Estimates, from a fitted model

# ML-estimated band gap [eV]; ML-estimated formation enthalpy [eV/atom]; ML-estimated thermal conductivity [W/(m K)]
GaSb0.1P0.9: 1.95 -0.47 23.0
Mn2.83ON3: 1.41 -0.49 8.9
In0.06Ga0.94N0.92O3: 3.87 -1.01 2.23
CsTaCu5Sn3Te12: 0.54 -0.34 0.87
MgIn3SnSb5: 0.40 -0.17 2.82
Sr0.06Pb0.94Se: 0.31 -0.58 1.35
Na2TaTl3B2Se8: 1.71 -0.62 0.467
ZnTe0.6S0.4: 2.40 -0.76 4.29